Estimated by a model fitted to DFT

Compound & Symmetry & Case & Theory & Remark & Result \\
\hline
monoclinic HfO2 & - & As_O-O_i complex & estimated HSE06 & - & binding energy of the pair in charge state +3 4.38 eV \\
wurtzite GaN & P63mc & interstitial Be next to interstitial vanadium (V, which isn't a vacancy) & ML-HSE06 hybrid DFT & shallow levels aren't counted & charge-state transition level (1+/0) referenced to the VBM 3.08 eV \\
3C-SiC & - & 1NN complex of an interstitial Na atom with O at a site normally held by C & ML-estimated HSE06 & - & Fermi-level-dependent binding energy at mid-gap -0.87 eV \\
theta-Al2O3 & C2/m & substitutional Mg on the Al sublattice next to Mg in place of one Al atom & ML-HSE06 & - & complex binding energy, Mg_Al(-1) + Mg_Al(0) → Mg_Al–Mg_Al(-1) 0.25 eV \\